Estimated by a model fitted to DFT

With ML-r2SCAN+rVV10, we obtain for a L12 PaIr3(100)/tetragonal SrHBr(001) junction (remark: this method failed a lab check: work of separation) a work of separation of 0.9 J m⁻². With ML-r2SCAN+rVV10, we obtain for a tetragonal SnO2(100)/hexagonal BaAgSb(10-12) junction a work of separation of 1.14 J m⁻². With ML-r2SCAN+rVV10, we obtain for P63/mmc NbSe2(0001) on R-3m KBiS2(11-20) (remark: this method failed a lab check: work of separation) a work of separation of 0.41 J m⁻². With ML-r2SCAN+rVV10, we obtain for a hexagonal close-packed Os(0001)/cubic ZrRh3(110) junction a work of separation of 4.7 J m⁻².